Machine-learning estimates, not calculations

Compound & Space group & System & Theory & Remark & Result \\
\hline
InGaZnO4 & P2/m & Te on O's site next to interstitial Na, an ordered alloy & ML-DFT-HSE06 & shallow levels aren't counted & (+5/+3) level relative to the valence band maximum 0.12 eV \\
cubic diamond (C) & - & substitutional Sb dopant adjacent to a substitutional As dopant & ML-predicted DFT-HSE06 & shallow levels aren't counted & (+2/+1) level relative to the valence band maximum 3.24 eV \\
monoclinic HfO2 & - & Ta atom occupying a Hf lattice site adjacent to a P atom occupying a Hf lattice site & ML-predicted DFT-HSE06 & shallow levels aren't counted & (-1/-2) level relative to the valence band maximum 4.85 eV \\
4H-SiC & - & Ti atom occupying a Si lattice site adjacent to a Be atom occupying a C lattice site & ML-DFT-HSE06 & shallow levels aren't counted & (+1/0) level relative to the valence band maximum 0.38 eV \\
ceria (CeO2) & - & Cu interstitial defect adjacent to a Sn atom occupying a Ce lattice site & ML-DFT-HSE06 & shallow levels aren't counted & (+3/+2) level relative to the valence band maximum 0.47 eV \\
ZnO & - & N atom occupying an O lattice site adjacent to a Mo atom occupying a Zn lattice site & ML-estimated DFT-HSE06 & shallow levels aren't counted & (+2/+1) level relative to the valence band maximum 1.3 eV \\
h-BN & - & Na interstitial defect adjacent to a Cu atom occupying a B lattice site & ML-predicted DFT-HSE06 & shallow levels aren't counted & (0/-1) level relative to the valence band maximum 1.83 eV \\
ordered Hf0.5Zr0.5O2 & Pc & Mn interstitial defect adjacent to a Mg atom occupying a Hf lattice site, chemically ordered alloy & ML-predicted DFT-HSE06 & shallow levels aren't counted & (+1/0) level relative to the valence band maximum 2.63 eV \\
Si & - & Co interstitial defect adjacent to a substitutional Ag dopant & ML-estimated DFT-HSE06 & shallow levels aren't counted & (0/-1) level relative to the valence band maximum 0.8 eV \\
cassiterite (SnO2) & - & Cl interstitial defect adjacent to a C atom occupying an O lattice site & ML-estimated DFT-HSE06 & shallow levels aren't counted & (+5/+3) level relative to the valence band maximum 1.06 eV \\
zircon-type ZrSiO4 & - & O vacancy adjacent to a Sc atom occupying a Zr lattice site & surrogate DFT-HSE06 & shallow levels aren't counted & (+1/-1) level relative to the valence band maximum 3.81 eV \\
beta-Ga2O3 & C2/m & Y atom occupying a Ga lattice site adjacent to a N atom occupying an O lattice site & ML-DFT-HSE06 & shallow levels aren't counted & (+2/+1) level relative to the valence band maximum 1.1 eV \\
β-Si3N4 & - & Mg atom occupying a Si lattice site adjacent to a C atom occupying a N lattice site & ML-DFT-HSE06 & shallow levels aren't counted & (+2/+1) level relative to the valence band maximum 0.76 eV \\
baddeleyite (ZrO2) & - & Zr vacancy adjacent to a Mn atom occupying a Zr lattice site & surrogate DFT-HSE06 & shallow levels aren't counted & (-4/-5) level relative to the valence band maximum 2.81 eV \\
AlN & - & H interstitial defect adjacent to a Cr interstitial defect & surrogate DFT-HSE06 & shallow levels aren't counted & (+3/+2) level relative to the valence band maximum 1.19 eV \\
alpha-Al2O3 & R-3c & O vacancy adjacent to a Re atom occupying an Al lattice site & surrogate DFT-HSE06 & shallow levels aren't counted & (-2/-3) level relative to the valence band maximum 7.96 eV \\
C-type Sc2O3 & - & vanadium interstitial defect adjacent to a Ca atom occupying a Sc lattice site & ML-predicted DFT-HSE06 & shallow levels aren't counted & (+1/0) level relative to the valence band maximum 3.82 eV \\
GaN & - & Co interstitial defect adjacent to a F atom occupying a N lattice site & ML-DFT-HSE06 & shallow levels aren't counted & (+3/+1) level relative to the valence band maximum 1.76 eV \\
alpha-quartz GeO2 & - & Y atom occupying a Ge lattice site adjacent to a C atom occupying a Ge lattice site & estimated DFT-HSE06 & shallow levels aren't counted & (+2/+1) level relative to the valence band maximum 0.38 eV \\
wurtzite BeO & P63mc & Mo on Be's site next to Si on Be's site & ML-predicted DFT-HSE06 & shallow levels aren't counted & (-1/-2) level relative to the valence band maximum 8.12 eV \\
hexagonal La2O3 & P-3m1 & Si atom occupying a La lattice site adjacent to a Mo atom occupying a La lattice site & surrogate DFT-HSE06 & shallow levels aren't counted & (-1/-2) level relative to the valence band maximum 4.59 eV \\
2H-WSe2 & - & Se vacancy adjacent to a Be atom occupying a W lattice site & ML-DFT-HSE06 & shallow levels aren't counted & (-1/-2) level relative to the valence band maximum 1.06 eV \\
sinoite (Si2N2O) & - & S atom occupying an O lattice site adjacent to a P atom occupying an O lattice site & ML-estimated DFT-HSE06 & shallow levels aren't counted & (+2/+1) level relative to the valence band maximum 0.81 eV \\
bixbyite In2O3 & Ia-3 & N interstitial defect adjacent to a Zr atom occupying an In lattice site & ML-DFT-HSE06 & shallow levels aren't counted & (+3/+2) level relative to the valence band maximum 0.82 eV \\